Estimates from a network trained on simulations for real and hypothetical materials.

Compound	Method	Interface dipole barrier [eV]
Fm3̄m Li₂Te(111) grown on Fm3̄m NiO(100)	ML-r²SCAN+rVV10	-0.53
P6₃/mmc Tb(101̄0) grown on P6₃/mmc CuAlO₂(101̄0)	ML-r²SCAN+rVV10	-0.39
P2/c NiWO₄(120) grown on Pm3̄m SrTiO₃(100)	ML-r²SCAN+rVV10	0.96
Pm-3m TbMg(110) on I222 Ag2BaSnSe4(010)	ML-r²SCAN+rVV10	-0.92